ML estimates for known or invented materials.

ML-r²SCAN+rVV10 with HSE06 band edges run on GaSe₂ in #1, N-for-Se substitution (N_Se), in the growth limit that most favours this defect (remark: further charges may be stable) finished: formation energy with Fermi level in mid gap = 2.54 eV
ML-r²SCAN+rVV10 run on In2GeBi3Te8Se4 in Fddd, (010) surface finished: surface energy = 0.30 J/m2
ML-r2SCAN run on largely disordered PbCd/amorphous ZrO₂ gate stack (remark: a learned potential made the glass; this method failed a lab check) finished: effective work function = 3.98 eV
ML-r2SCAN run on ScPd₃Ga₂ in #194 (remark: without LO-TO splitting) finished: highest zone-center phonon frequency = 243 cm-1
ML-r2SCAN run on SrCa₄LaPt₄(010) slab in #36 finished: adsorption energy of F by r2SCAN = -2.83 eV
ML-r²SCAN+U and HSE06 run on Zr₇RuMo₈O₃₂ in #121 finished: static dielectric constant = 26.8
ML-r2SCAN run on Pt₂PdAg in #129 finished: estimated band gap = 0.00 eV
ML-r2SCAN run on amorphous N53Si31H16 at 2.802 g/cm³ (remark: a learned potential made the glass) finished: static dielectric constant = 7.30